Approximate values from a learned model for real and hypothetical materials.

Crystal & Functional & Remark & VBM of the film relative to the substrate [eV] \\
\hline
Fm-3m MgS(100) on I4/mmm La2O2Te(101) & ML-r2SCAN+rVV10 with HSE06 band edges & - & -1.46 \\
LaN(100)/Gd$_3$NbO$_7$(111) heterojunction & ML-r2SCAN+rVV10 with HSE06 band edges & 4f levels left out & 2.34 \\
Fm-3m MgO(100) on Pm-3m CsBr(110) & ML-r2SCAN+rVV10 with HSE06 band edges & - & 0.38 \\
Sr$_2$Ta$_2$O$_7$(010)/SrBi$_2$Ta$_2$O$_9$(110) heterojunction & ML-r2SCAN+rVV10 with HSE06 band edges & - & -0.64 \\
MgTiO$_3$(0001)/LaSeF(10$\bar{1}$2) heterojunction & ML-r2SCAN+rVV10 with HSE06 band edges & - & -2.71 \\
YF$_3$(010)/LaGaO$_3$(001) heterojunction, coincidence cell 4 & ML-r2SCAN+rVV10 with HSE06 band edges & - & -2.94 \\
ScAlN$_2$(010) [wurtzite (10-10)]/GaP(100) heterojunction, coincidence cell 2 & ML-r2SCAN+rVV10 with HSE06 band edges & - & -1.58 \\
CaMg$_2$N$_2$(0001)/CaMg$_2$As$_2$(0001) heterojunction & ML-r2SCAN+rVV10 with HSE06 band edges & - & -0.53 \\
cubic ZnS(110)/TlInS$_2$(10$\bar{1}$0) heterojunction & ML-r2SCAN+rVV10 with HSE06 band edges & - & -0.90 \\
PrOBr(001)/PbSe(100) heterojunction & ML-r2SCAN+rVV10 with HSE06 band edges & 4f levels left out & -3.25 \\
Ca$_4$As$_2$O(001)/BeO(11$\bar{2}$0) heterojunction & ML-r2SCAN+rVV10 with HSE06 band edges & - & 4.47 \\
Sr$_3$Ti$_2$O$_7$(001)/trigonal SiO$_2$(10$\bar{1}$1) heterojunction, coincidence cell 3 & ML-r2SCAN+rVV10 with HSE06 band edges & - & 1.78 \\
XeIF$_7$(001)/GeSe(001) heterojunction & ML-r2SCAN+rVV10 with HSE06 band edges & - & -3.56 \\
AgInO$_2$(01$\bar{1}$2)/InPO$_4$(001) heterojunction & ML-r2SCAN+rVV10 with HSE06 band edges & - & 0.75 \\
RuAl$_2$(001)/MgTe(10$\bar{1}$0) heterojunction & ML-r2SCAN+rVV10 with HSE06 band edges & - & 1.89 \\
KCl(110)/Ge$_2$Sb$_2$Te$_5$(0001) heterojunction & ML-r2SCAN+rVV10 with HSE06 band edges & - & -2.73 \\
MgO(100)/CaF$_2$(111) heterojunction & ML-r2SCAN+rVV10 with HSE06 band edges & - & 3.53 \\
MgS(100)/MoSe$_2$(0001) heterojunction & ML-r2SCAN+rVV10 with HSE06 band edges & - & -0.61 \\
F-43m BeTe(110) on P-4m2 InGaSb2(100) [zincblende (110)] & ML-r2SCAN+rVV10 with HSE06 band edges & - & -0.84 \\
BP(111)A/SrZnO$_2$(101) heterojunction & ML-r2SCAN+rVV10 with HSE06 band edges & - & 2.67 \\
F-43m InSb(100) on P42/mnm SnO2(110) & ML-r2SCAN+rVV10 with HSE06 band edges & - & 3.21 \\
F-43m CdSe(110) on I41/a SrZnF4(001) & ML-r2SCAN+rVV10 with HSE06 band edges & - & 4.15 \\
Rb$_2$HgO$_2$(101)/K$_3$Sb(0001) heterojunction & ML-r2SCAN+rVV10 with HSE06 band edges & - & -2.47 \\
BeF$_2$(10$\bar{1}$0)/GaP(110) heterojunction & ML-r2SCAN+rVV10 with HSE06 band edges & - & -6.21 \\
Y$_2$SiO$_5$(20$\bar{1}$)/BaZnO$_2$(10$\bar{1}$2) heterojunction, coincidence cell 2 & ML-r2SCAN+rVV10 with HSE06 band edges & - & -0.99 \\
P63mc AlN(10-10) on R-3c Ga2O3(10-11) & ML-r2SCAN+rVV10 with HSE06 band edges & - & 1.55 \\
F-43m CdS(110) on Pnma SrHfO3(010) & ML-r2SCAN+rVV10 with HSE06 band edges & - & 1.45 \\
cubic ZnS(110)/Bi$_2$GeO$_5$(100) heterojunction & ML-r2SCAN+rVV10 with HSE06 band edges & - & 1.57 \\
Ag$_5$SbS$_4$(110)/Na$_2$Te(110) heterojunction & ML-r2SCAN+rVV10 with HSE06 band edges & - & 0.21 \\
trigonal La$_2$O$_3$(0001)/PtP$_2$(100) heterojunction, coincidence cell 2 & ML-r2SCAN+rVV10 with HSE06 band edges & - & -2.22 \\
AgCl(100)/tetragonal HfO$_2$(100) heterojunction, coincidence cell 2 & ML-r2SCAN+rVV10 with HSE06 band edges & - & 1.57 \\
Pm-3m CsAu(110) on Pnma BaCeO3(001) & ML-r2SCAN+rVV10 with HSE06 band edges & - & 1.61 \\